Approximate values from a learned model for possibly hypothetical materials (not first-principles results)

formula; symmetry; theory; static εr
KIn(SeO3)2; Pnma; ML-r2SCAN, with HSE06's ε∞; 7.9
tetragonal CrSnPtO6; P4_2nm; ML-r2SCAN+U and HSE06; 17.8
CsBeScTe3; Cmcm; ML-r2SCAN+rVV10 and HSE06; 12.4
cubic Li3MoO4F; P-43m; ML-r²SCAN; 4.95
Sc2CdAg3SbSe8; P3; ML-r²SCAN; 19.9
monoclinic Rb2Hf3O6(O2); P2_1/m; ML-r2SCAN0; 8.9
Lu4Sc2O9; P21/c; ML-r2SCANh; 17.2
triclinic Cs4In2S5; P-1; ML-r2SCAN and r2SCAN+rVV10; 8.9
C5H5Br5; P21/c; ML-r2SCAN and r2SCAN+rVV10; 4.07
HgZn3Te4; Pna21; ML-r2SCAN and r2SCAN+rVV10; 11.9
Th3TiPb4O12; P-1; ML-r2SCANh; 42.2
monoclinic AsHF4; P2_1/c; ML-r2SCAN+rVV10; 5.38